Approximate values from a learned model (not simulated directly):

mercury molybdenum telluride HgMoTe2 (R3m, rhombohedral) / ML-r2SCAN+rVV10 / formation energy: -0.18 eV per atom